ML estimates for possibly hypothetical materials (not simulated directly):

At the ML-DFT-r2SCAN level, LaFe10S2 (space group C2/m) shows a largest local moment of 2.92 μB.
According to ML-DFT-r2SCAN, ZnGaCo4Sn4 (space group P4/mmm) has a largest local moment of 0.96 μB.
According to ML-DFT-r2SCAN, Ba2Mn6CdGa3Ru3 (space group Cm) has a largest local moment of 3.9 μB.
At the ML-DFT-r2SCAN level, AuMnTe2 (space group P-3m1) shows a largest local moment of 4.3 μB.
According to ML-DFT-r2SCAN, CaLaCo2N2 (space group P-3) has a largest local moment of 1.47 μB.
At the ML-DFT-r2SCAN level, Fe2ZnGa4 (space group I4/mmm) shows a largest local moment of 2.24 μB.
At the ML-r2SCAN+U level, ZrMnO3 (space group Ibca) shows a largest local moment of 4.2 μB.
At the ML-DFT-r2SCAN level, Sc2V4O9 (space group C2/c) shows a largest local moment of 1.39 μB.